# ML estimates for materials that may not exist

| crystal | method | remark | formation energy E$_f$ [eV/atom] |
|---|---|---|---|
| a-Si$_{0.64}$Al$_{0.2}$Sr$_{0.16}$O$_{1.74}$ | ML-r2SCAN | a learned potential made the glass | -3.05 |
| amorphous Ge13Si16Se21Te50 | ML-r2SCAN+D3 | a learned potential made the glass | -0.05 |
| a-As$_{16}$Ge$_6$S$_{44}$Sb$_{34}$ | ML-r2SCAN+D3 | a learned potential made the glass | -0.11 |
| a-Ge$_{42}$S$_{12}$Sb$_5$Ta$_{17}$Te$_{24}$ | ML-r2SCAN+D3 | a learned potential made the glass | -0.29 |